Machine-learning estimates, not calculations

When KErTe2 (10-11) covered by xenon (100) is calculated with surrogate r²SCAN+rVV10, the work of separation is 0.1 J m⁻².
We ran surrogate r²SCAN+rVV10 on lutetium titanate (110) covered by RuGe (110) and found that its work of separation is 1 J m⁻².
We ran surrogate r²SCAN+rVV10 on LaGa2 (0001) covered by LaPd3 (110) and found that its work of separation is 2.8 J m⁻².
When AlInN2 (010) [wurtzite (10-10)] covered by chromium tetraboride (001) is calculated with surrogate r²SCAN+rVV10 (remark: this method failed a lab check: work of separation), the work of separation is 2.4 J m⁻².
When tantalum diarsenide (10-1) covered by hafnium ditelluride (0001) is calculated with surrogate r²SCAN+rVV10, the work of separation is 0.3 J m⁻².
We ran surrogate r²SCAN+rVV10 on niobium monoboride (010) covered by ruthenium (10-11) and found that its work of separation is 5.5 J m⁻².
When Pm-3m LaMg(110) on P4mm BaTiO3(110) is calculated with surrogate r²SCAN+rVV10 (remark: this method failed a lab check: work of separation), the work of separation is 2.5 J m⁻².
We ran surrogate r²SCAN+rVV10 on barium molybdate (101) covered by indium nitride (10-10) and found that its work of separation is 0.9 J m⁻².
When lithium cyanamide (101) covered by cobalt aluminide (110) is calculated with surrogate r²SCAN+rVV10 (remark: this method failed a lab check: work of separation), the work of separation is 0.5 J m⁻².
When Pnma Rb2ZnCl4(001) on P-421m AgYTe2(100) is calculated with surrogate r²SCAN+rVV10, the work of separation is 0.3 J m⁻².
We ran surrogate r²SCAN+rVV10 on PrPt2 (100) covered by tetrapalladium sulfide (110) and found that its work of separation is 3.6 J m⁻².
We ran surrogate r²SCAN+rVV10 on silver subfluoride (01-11) covered by vanadium aluminum carbide (10-10) and found that its work of separation is 2 J m⁻².
When 4H silicon carbide (0001)A covered by strontium selenide (100) is calculated with surrogate r²SCAN+rVV10, the work of separation is 0.9 J m⁻².
When HoHg (100) covered by Nb6C5 (110) is calculated with surrogate r²SCAN+rVV10, the work of separation is 3.5 J m⁻².
We ran surrogate r²SCAN+rVV10 on tantalum triselenide (001) covered by niobium phosphide (001) and found that its work of separation is 2.6 J m⁻².
When the titanium carbide (110) (rock salt type)/strontium (001) interface is calculated with surrogate r²SCAN+rVV10 (remark: this method has passed no lab check, and failed one on pairs that react), the work of separation is 2.2 J m⁻².
When cadmium telluride (111)B covered by gallium(II) sulfide (0001) is calculated with surrogate r²SCAN+rVV10, the work of separation is 0.2 J m⁻².
When InGaP2 (112) [zincblende (110)] covered by Sc5Ge3 (10-10) is calculated with surrogate r²SCAN+rVV10 (remark: this method failed a lab check: work of separation), the work of separation is 2.2 J m⁻².
We ran surrogate r²SCAN+rVV10 on P6/mmm YB2(10-10) on Fd-3m LaPt2(110) and found that its work of separation is 3.6 J m⁻².
We ran surrogate r²SCAN+rVV10 on cesium dichloroiodide (01-12) covered by strontium titanate (110) and found that its work of separation is 0.4 J m⁻².
When platinum digermanide (110) covered by V3B2 (100) is calculated with surrogate r²SCAN+rVV10, the work of separation is 3.6 J m⁻².
When RbTbSe2 (10-14) covered by PdCu3 (110) is calculated with surrogate r²SCAN+rVV10 (remark: this method failed a lab check: work of separation), the work of separation is 1.2 J m⁻².
When tetrairon nitride (110) covered by LaCu2 (0001) is calculated with surrogate r²SCAN+rVV10, the work of separation is 3.2 J m⁻².
When the barium fluoride (111) (fluorite type)/antimony (0001) interface is calculated with surrogate r²SCAN+rVV10 (remark: this method failed a lab check: a work of adhesion's change between two substrates), the work of separation is 0.2 J m⁻².
When calcium chloride (100) covered by copper indium diselenide (101) is calculated with surrogate r²SCAN+rVV10, the work of separation is 0.4 J m⁻².
When rhodium(III) oxide (100) covered by VIr3 (100) is calculated with surrogate r²SCAN+rVV10 (remark: this method failed a lab check: work of separation), the work of separation is 4.3 J m⁻².
When iron platinum (001) covered by TiIr3 (100) is calculated with surrogate r²SCAN+rVV10, the work of separation is 6.8 J m⁻².
We ran surrogate r²SCAN+rVV10 on zinc (0001) covered by dysprosium dihydride (110) and found that its work of separation is 1.4 J m⁻².
We ran surrogate r²SCAN+rVV10 on strontium zinc oxide (001) covered by ruthenium diantimonide (110) and found that its work of separation is 0.8 J m⁻².
When molybdenum diphosphide (010) covered by ZrRh3 (100) is calculated with surrogate r²SCAN+rVV10, the work of separation is 4 J m⁻².
When lanthanum zirconate (110) covered by strontium cyanamide (01-12) is calculated with surrogate r²SCAN+rVV10, the work of separation is 0.9 J m⁻².
We ran surrogate r²SCAN+rVV10 on calcium sulfate (100) covered by PdGa (111) (remark: this method failed a lab check: work of separation) and found that its work of separation is 0.5 J m⁻².